Properties predicted by machine learning for known or invented materials (not simulated directly):

Ga2LuV3O12 [C2/m]
functional: ML-r²SCAN+U
static dielectric constant: 21.5

Y2Rh3Al [P1], (101) surface
functional: ML-r2SCAN
work function: 3.23 eV

Be2ReSi7B3As8 [Cm, monoclinic], As antisite on the B site
functional: ML-HSE06
remark: further charges may be stable
transition level above valence band (+1/0): 0.94 eV

InxGa1−xSb (x = 0.125)/InxGa1−xAs (x = 0.9375) interface, coherently strained to (110)-oriented InAs0.4375P0.5625
functional: ML-HSE06 with spin–orbit coupling
remark: this method failed a lab check
hole barrier from the first layer into the second: 0.76 eV

Pd33Se4 [P4/mmm]
functional: ML-r²SCAN+rVV10
remark: without LO-TO splitting
highest zone-center phonon: 238 cm⁻¹

PdGa31Tl16P16 [C2]
functional: ML-r²SCAN+rVV10
estimated band gap: 0.00 eV

PPdIn2 [Cmcm]
functional: ML-r2SCAN
plasma frequency: 4.41 eV

amorphous La75Pb25 oxynitride with 47% N
functional: ML-r²SCAN+rVV10
remark: a learned potential made the glass
formation energy: -2.20 eV/atom

TiSnAs [P4/nmm, tetragonal], neutral Ti monovacancy, Ti-rich
functional: ML-r2SCAN
formation energy: 2.95 eV

Ti3GaN(121) surface [Pnma, orthorhombic]
functional: ML-r2SCAN
surface energy: 2.26 J/m²

C5F7Cl3O [P21/c, monoclinic]
functional: ML-HSE06
estimated band gap: 5.74 eV

PbO(001)/CoAl(110) interface
functional: ML-r²SCAN+rVV10 with HSE06 band edges
electron barrier: 0.76 eV

In0.8125Al0.1875As0.1875P0.8125/In0.4375Al0.375Ga0.1875As interface, coherently strained to (001)-oriented InAs
functional: ML-HSE06 with spin–orbit coupling
remark: this method failed a lab check
hole barrier from the first layer into the second: -0.20 eV

SrAs2O4 [C2/m, monoclinic]
functional: ML-r²SCAN+rVV10
electron effective mass: 1.09 electron masses

SnMo2O8(0001) surface [P-31c, trigonal]
functional: ML-r2SCAN
adsorption energy of F by r2SCAN: 2.42 eV

BaCO3 [Pnma, orthorhombic], K on the Ba site, at the chemical potential limit most favorable to the defect
functional: ML-r²SCAN with HSE06 band edges
remark: further charges may be stable
formation energy with Fermi level in mid gap: -0.69 eV

CsRbCuCl4 [Cmcm, orthorhombic]
functional: ML-HSE06
estimated band gap: 1.77 eV

Tm2TeO6 [P42/mnm, tetragonal]
functional: ML-r2SCAN
electron effective mass: 0.53 electron masses

MnVPO4F5 [C2/c]
functional: ML-r²SCAN+U
electron effective mass: 6.2 electron masses

amorphous Ti57Si25Sc18 oxide
functional: ML-HSE06
remark: a learned potential made the glass
estimated gap with tail states: 4.21 eV

KTaO3/SrxPb1−xHfO3 (x = 0.5) interface, coherently strained to (001)-oriented KTa0.75Nb0.25O3
functional: an ML model of a dielectric-dependent hybrid with spin–orbit coupling
remark: this method failed a lab check
hole barrier from the first layer into the second: -0.95 eV

amorphous Sb15Si10S75
functional: ML-r²SCAN+rVV10
remark: a learned potential made the glass
formation energy: -0.22 eV/atom

Sb3P2O [Cm]
functional: ML-r2SCAN
shear modulus: 14.4 GPa

Sr6V2Si3N2 [P1, triclinic]
functional: ML-HSE06
estimated band gap: 0.00 eV